Formula, Method, Remark, p-type Schottky barrier [eV]
ScIr₂ on top of CdSe (0001), ML-r2SCAN with HSE06 band edges, this method failed a lab check, 1.94
YSb on top of ZnO (0001̄), ML-r2SCAN with HSE06 band edges, this method failed a lab check, 2.22